1. I41md NbAs(001) on Pnma Bi2S3(100): ML-r²SCAN+rVV10 shortest distance across the interface 2.41 angstrom
2. CdAlAsTe (space group R3m): ML-HSE06+D3, of the electrons alone, at long wavelengths optical birefringence 0.046
3. Nd6BiSb3As2 (space group C2/m): ML-r²SCAN+rVV10 atomisation energy per atom including spin-orbit effects 4.98 eV atom⁻¹
4. RaSr2Zn9 (space group R-3m): ML-r2SCAN meta-GGA reflectivity (550 nm) 66.4 %
5. HfTiAs6 (space group P4/mmm): ML-r2SCAN meta-GGA Fermi-level density of states g(EF) in the presence of SOC 0.355 per eV per atom
6. magnesium orthostannate (space group Pbam): ML-PBE0, of the electrons alone, at long wavelengths n 1.81
7. AgIn5S8 (space group F-43m): ML-r²SCAN+rVV10 estimated Eg^dir (with SOC) 0.44 eV
8. Mn2NiPbN (space group P4/mmm): ML-r2SCAN meta-GGA volume-normalized absorption cross section of a small nanosphere in water (400–700 nm) 14.3 μm²/μm³
9. GdSc3(BO3)4 (space group R32), at 300 kelvin: ML-r2SCAN meta-GGA frequency ω at which the normalized cumulative κL reaches 50% 93 cm-1
10. La6Ta2Co3Ag12Pt9 (space group Pm): ML-r2SCAN meta-GGA second-order elastic constant C33 159 GPa
11. Sr10Sb3As2Pt5N5 (space group P4/mmm): ML-r²SCAN+rVV10 wavelength of the dip in reflectivity 551 nm
12. K3Rb3Sr2Pu4O18 (space group Cm): ML-r2SCAN meta-GGA optical birefringence 0.122
13. Pa(SO4)2I (space group P-3m1): ML-r²SCAN shifted to the HSE06 gap + SOC ideal solar cell efficiency η (thickness L = 0.5 μm, direct absorption) 18.0 %
14. V2W2In (space group I4/mmm): ML-r2SCAN meta-GGA Fermi-level density of states g(EF) in the presence of SOC 0.607 per eV per atom
15. cubic ErAs(100) on orthorhombic LaFeO3(110): ML-r²SCAN+rVV10 with HSE06 band edges (remark: this method failed a lab check; 4f levels left out) ΦBp 2.60 eV
16. Zr3Be2Ni5Pb2 (space group P4/nmm): ML-r2SCAN meta-GGA reflectivity (450 nm) 51.4 %
17. RaH2 (space group Pnma), at 300 kelvin: ML-r2SCAN meta-GGA percentage of the inverse lifetime of heat-carrying phonons due to four-phonon collisions 10.1
18. Sc3Zn7Al2 (space group R-3m): ML-r2SCAN meta-GGA fraction of incident sunlight absorbed by an opaque specimen 39.8 %
19. Rh3AuGa2 (space group P4/mmm): ML-r2SCAN meta-GGA second-order elastic constant C44 86.2 GPa
20. As2AlVO6 (space group P21/c): ML-r²SCAN+U upper limit of the phonon spectrum 811 cm-1
21. Ru4NiIn3 (space group C2/m): ML-r2SCAN meta-GGA second-order elastic constant C44 91.3 GPa
22. ScUH6 (space group P-6): ML-r²SCAN+U shifted to the HSE06 gap birefringence at 589 nm 0.44
23. Sr4GdSbO8 (space group Cmmm): ML-r²SCAN+U and HSE06 position of the strongest infrared absorption band 373 cm-1
24. PbCuO3 (space group P4mm), at 300 kelvin: ML-r²SCAN+U frequency ω at which the normalized cumulative κL reaches 90% 200 cm-1